Estimated by a model fitted to DFT

compound; method; ideal work of separation [J/m^2]
C2/m NbSb2(10-1) on I41/amd Sn(110); ML-estimated r2SCAN+rVV10; 1.07
film of Nb (100) on NbSi2 (10-10); ML-estimated r2SCAN+rVV10; 4.76
film of GaSb (100) on SiC (100) (F-43m); ML-estimated r2SCAN+rVV10; 3.26
film of YNi2 (111) on Pb (100); ML-estimated r2SCAN+rVV10; 2.26